## CsGeOF in Pna21, (110) surface
ML-r²SCAN results
ionization potential: 3.51 eV

## rubidium cadmium titanium selenide (Rb$_2$CdTiSe$_4$) in I-42m, tetragonal, (110) surface plane
ML-r2SCAN+rVV10 results
ionization potential: 3.75 eV

## aluminum antimonide(10-10) in P6$_3$mc, hexagonal
ML-r2SCAN+rVV10 results
ionization potential: 5.09 eV

## copper magnesium titanium oxide (CuMgTiO$_4$) in Cmcm, orthorhombic, (010) surface plane
ML-r2SCAN+U+rVV10 results
ionization potential: 7.33 eV

## gold scandium tin sulfide (AuScSnS$_3$) in P312, trigonal, (10-11) surface plane
ML-r2SCAN+rVV10 results
ionization potential: 5.30 eV

## LaNaTa2O7 in I-4m2, (116) surface
ML-r²SCAN results
ionization potential: 6.14 eV

## magnesium chloride (MgCl$_6$) in P-1, triclinic, (010) surface plane
ML-r2SCAN+rVV10 results
ionization potential: 7.36 eV

## Bi2Si2O7 in Fd-3m, (211) surface
ML-r²SCAN results
ionization potential: 5.69 eV

## sodium gold sulfide (NaAuS) in Cmcm, orthorhombic, (110) surface plane
ML-r²SCAN results
ionization potential: 4.50 eV

## C$_7$H$_7$NO$_4$S(10-2) in P2$_1$/c, monoclinic
ML-r2SCAN+rVV10 results
ionization potential: 6.13 eV

## sodium chromium disulfide(01-15) in R-3m, rhombohedral
ML-r²SCAN results
ionization potential: 4.72 eV

## ordered MnTe$_{0.5}$S$_{0.5}$(112) in P-4m2, tetragonal
ML-r2SCAN+rVV10 results
ionization potential: 5.53 eV